Estimates, from a fitted model

For each compound: ML-estimated E_g [eV]; ML-estimated bulk modulus [GPa]; ML-estimated average volume per atom [Å³]; ML-estimated Debye characteristic temperature [K]
InO8RbRu3 = 0.60 96 13.52 341
W0.4Mo0.6Se2 = 1.6 46.9 20.2 246
BiCa2GdO6 = 2.9 129 13.93 408
Sr3Ge2O5F4 = 5.5 74 14.26 366
Li2Al0.16Ga1.84SiS6 = 4.0 38.4 20.5 337
GaO3Tb = 5.0 188 11.34 511
As2.4P0.6MoO7 = 2.2 35.5 14.16 307
Cr6Ge3K4O17 = 2.9 108 12.77 496
As3Cs4SbTe7 = 0.69 14.6 39.9 119
As2Er2K2Se9 = 1.6 24.6 27.8 177
Bi2Cl8Hg3Se2 = 3.1 24.2 27.3 134
Al6S7 = 2.5 60 18.62 412
P21/c La2O6ZnZr = 4.6 146 13.28 422
TmSe0.3S1.7 = 1.8 81 20.8 277
Al0.93Ga0.07As0.556P0.444 = 2.2 80 21.6 425
As2BiGdO8 = 3.9 114 13.44 355